1. bilayer AlCl2: ML-r2SCAN+rVV10 (remark: this method failed a lab check) work of separation 0.15 J/m²
2. Ni4ZrSiO8 (#216): ML-r2SCAN+U and HSE06 electronic permittivity 4.1